Properties predicted by machine learning for known or invented materials (not simulated directly).

ML-r2SCAN run on La4 N2 S3 (space group Pnnm), neutral lanthanum vacancy (VLa), lanthanum chemical potential at its upper limit finished: ΔE_f = 7.13 eV
ML-r2SCAN run on Sr4NbTl3 (space group I-43d), neutral Nb vacancy, Nb-rich finished: ΔE_f = 0.10 eV